La₂YMgO₅Cl (Pcca), (110) facet | ML-r2SCAN+rVV10 | ionization energy 5.38 eV
NaInSnS4 (P4122), (001) surface | ML-r2SCAN | ionization energy 5.91 eV
LiLaCu2O4 (I4/mmm), (210) surface | ML-r2SCAN | ionization energy 4.68 eV
PbP2Ca4 (Pnma), (001) surface | ML-r2SCAN+rVV10 | ionization energy 2.96 eV
ordered Sr₀.₅Ca₀.₅SnO₃ (P1̄), (001) facet | ML-r2SCAN | ionization energy 4.75 eV
CaAc2O4 (Cmce), (100) surface | ML-r2SCAN | ionization energy 4.62 eV
Sr₃Se₂O₉ (P6₃/mmc), (101̄3) facet | ML-r2SCAN | ionization energy 6.06 eV
RaCu₃O₄ (radium copper oxide) (P6̄), (101̄1) facet | ML-r2SCAN+U+rVV10 | ionization energy 4.09 eV
Ge₂HfN₄ (P6₃/mmc), (0001) facet | ML-r2SCAN+rVV10 | ionization energy 6.74 eV
Na₂CeS₃ (sodium cerium sulfide) (C2/m), (100) facet | ML-r2SCAN | ionization energy 5.34 eV
lithium bromide (P6₃mc), (101̄1) facet | ML-r2SCAN | ionization energy 7.15 eV
C16H11Cl3O5 (P-1), (010) surface | ML-r2SCAN+rVV10 | ionization energy 5.57 eV
Sr2CaWO6 (P21/c), (010) surface | ML-r2SCAN | ionization energy 5.68 eV
KBeGeSn₂ (P1̄), (100) facet | ML-r2SCAN+rVV10 | ionization energy 3.12 eV
Cs₂CaCl₄ (cesium calcium chloride) (I4/mmm), (001) facet | ML-r2SCAN | ionization energy 6.51 eV
BaCaSn intermetallic (Pnma), (100) facet | ML-r2SCAN+rVV10 | ionization energy 2.13 eV
BaAl₂Zr₂O₈ (barium aluminum zirconium oxide) (C2/c), (101̄) facet | ML-r2SCAN | ionization energy 6.33 eV
Cu₂AsP₃H₈O₁₂ (P1̄), (113̄) facet | ML-r2SCAN | ionization energy 5.64 eV
K₃LiMgSiTe₆ (P6₃22), (0001) facet | ML-r2SCAN+rVV10 | ionization energy 4.05 eV
Sr₂InAlO₅ (strontium indium aluminum oxide) (Ima2), (101) facet | ML-r2SCAN | ionization energy 4.64 eV
ScTaO3S (P-1), (001) surface | ML-r2SCAN | ionization energy 7.15 eV
Li8MoAs14Se4 (P4/nmm), (111) surface | ML-r2SCAN+rVV10 | ionization energy 4.47 eV
CsBaPuO₄ (cesium barium plutonium oxide) (I4mm), (001) facet | ML-r2SCAN+U | ionization energy 2.70 eV
VAs₂O₇ (C2/c), (201̄) facet | ML-r2SCAN | ionization energy 7.22 eV